Within ML-RPBE, the (11-21) surface of ZrNiP [P-62m] is found to have an adsorption energy of N by RPBE of -1.14 eV.
The (114) surface of Sr2CaLa3Si9Au3 [I4/mmm] was studied in ML-RPBE, where its adsorption energy of H by RPBE equals -0.39 eV.
The (101) surface of ScAlGe [Pnma] was studied in ML-r2SCAN meta-GGA, where its adsorption energy of NH3 by r2SCAN equals -1.08 eV.
The (100) surface of Sc4CS3 [Pnnm] was studied in an ML model of the study of adsorption in HSE06+D4 (starting from r2SCAN+rVV10's structures), where its adsorption energy of S by HSE06+D4 equals -2.41 eV.
Within ML-RPBE, the (001) surface of Ca3RuO6 [P21/c] is found to have an adsorption energy of CH3 by RPBE of 0.05 eV.
The (100) surface of LaCo2Ga3 [Cmcm] was studied in ML-RPBE, where its adsorption energy of H by RPBE equals -0.48 eV.
Within ML-r2SCAN meta-GGA, the (110) surface of BaNiGe3 [I4mm] is found to have an adsorption energy of S by r2SCAN of -1.65 eV.
The (100) surface of Pt2Zn3Ge [Fd-3m] was studied in ML-r2SCAN meta-GGA, where its adsorption energy of CO by r2SCAN equals -0.92 eV.
The (10-11) surface of H4O3 [R3m] was studied in ML-RPBE, where its adsorption energy of H by RPBE equals 0.75 eV.
Within ML-RPBE, the (110) surface of ZnTe (zinc telluride) [F-43m] is found to have an adsorption energy of H by RPBE of 1.62 eV.
The (01-12) surface of ScNi3Ge2 [P-3m1] was studied in ML-RPBE, where its adsorption energy of H by RPBE equals -0.48 eV.
The (0001) surface of Co2AlGe2 [P-3m1] was studied in ML-RPBE, where its adsorption energy of C by RPBE equals 3.22 eV.